Approximate values from a learned model

orthorhombic Ba$_5$WO$_4$F$_8$ (Ima2); ML-r2SCAN meta-GGA; density-of-states mass of conduction electrons 7.7 m_0
monoclinic KBS$_3$ (P2$_1$/c); ML-r2SCAN meta-GGA; density-of-states mass of conduction electrons 4.4 m_0
triclinic C$_{24}$H$_{28}$Cu$_2$ (P$\bar{1}$); ML-r2SCAN+rVV10; density-of-states mass of conduction electrons 5.4 m_0
monoclinic Sr$_2$GaNbO$_6$ (P2$_1$/c); ML-r2SCAN+U; density-of-states mass of conduction electrons 4.7 m_0
In2HfGeTe6 (R3); ML-r2SCAN+rVV10; density-of-states mass of conduction electrons 1.07 m_0
monoclinic C$_{16}$Tl$_9$N$_3$O$_2$ (Cc); ML-r2SCAN+rVV10; density-of-states mass of conduction electrons 1.88 m_0
monoclinic K$_2$BaThS$_4$ (P2/m); ML-r2SCAN+rVV10; density-of-states mass of conduction electrons 1.04 m_0
tetragonal Tl$_2$BaSiS$_4$ (I$\bar{4}$2m); ML-r2SCAN+rVV10; density-of-states mass of conduction electrons 0.63 m_0
monoclinic RbBa$_3$MoO$_6$ (C2/c); ML-r2SCAN+U; density-of-states mass of conduction electrons 3.0 m_0
monoclinic C$_7$H$_6$O$_2$S$_5$ (P2$_1$); ML-r2SCAN+rVV10; density-of-states mass of conduction electrons 6.9 m_0
C12H14F2N2Pd (P-1); ML-r2SCAN+rVV10; density-of-states mass of conduction electrons 9.8 m_0
monoclinic Y$_4$Si$_3$S$_{12}$ (P2$_1$/c); ML-r2SCAN meta-GGA; density-of-states mass of conduction electrons 3.8 m_0
monoclinic Cs$_4$MgCdSn$_2$ (C2/m); ML-r2SCAN meta-GGA; density-of-states mass of conduction electrons 0.71 m_0
tetragonal Ba$_2$ZnGe$_2$Te$_7$ (P$\bar{4}$2$_1$m); ML-r2SCAN meta-GGA; density-of-states mass of conduction electrons 0.43 m_0
monoclinic YSbO$_2$Se (P2$_1$/m); ML-r2SCAN meta-GGA; density-of-states mass of conduction electrons 1.47 m_0
monoclinic Fe$_2$Br$_3$F (C2/m); ML-r2SCAN+U+rVV10; density-of-states mass of conduction electrons 10.9 m_0
Ba3Al2V2P2O16 (P1); ML-r2SCAN meta-GGA; density-of-states mass of conduction electrons 16.0 m_0
monoclinic Mg(LaF$_4$)$_2$ (C2/m); ML-r2SCAN+U+rVV10; density-of-states mass of conduction electrons 28 m_0
MgS3O10 (P21/c); ML-r2SCAN meta-GGA; density-of-states mass of conduction electrons 0.65 m_0
monoclinic Na$_4$Al$_3$HSi$_3$O$_{14}$ (Cc); ML-r2SCAN meta-GGA; density-of-states mass of conduction electrons 0.65 m_0
Cs2Ba2GeTe6 (Cm); ML-r2SCAN+rVV10; density-of-states mass of conduction electrons 1.30 m_0
InTlMnF6 (P312); ML-r2SCAN+U; density-of-states mass of conduction electrons 0.56 m_0
triclinic C$_9$H$_{12}$V$_6$OSe (P$\bar{1}$); ML-r2SCAN+rVV10; density-of-states mass of conduction electrons 7.3 m_0
CeAlF6 (I-4m2); ML-r2SCAN+U; density-of-states mass of conduction electrons 33 m_0
orthorhombic NH$_4$Cu(HHfO$_3$)$_2$Cl (Pnma); ML-r2SCAN meta-GGA; density-of-states mass of conduction electrons 13.1 m_0
Y2TeS2 (R-3m); ML-r2SCAN+rVV10; density-of-states mass of conduction electrons 1.57 m_0
maricite-type AgMnVO$_4$; ML-r2SCAN+U; density-of-states mass of conduction electrons 1.70 m_0
trigonal Na$_2$HgTeS (P$\bar{3}$1m); ML-r2SCAN+rVV10; density-of-states mass of conduction electrons 0.33 m_0
Fr3Pb2Nb7O21 (P-1); ML-r2SCAN meta-GGA; density-of-states mass of conduction electrons 3.7 m_0
cubic Tl$_4$PbU$_3$O$_{12}$ (Im$\bar{3}$m); ML-r2SCAN meta-GGA; density-of-states mass of conduction electrons 16.8 m_0
tetragonal La$_2$UO$_6$ (P4$_2$/mnm); ML-r2SCAN meta-GGA; density-of-states mass of conduction electrons 31 m_0
Ni3TeO8 (P-421m); ML-r2SCAN+U; density-of-states mass of conduction electrons 2.06 m_0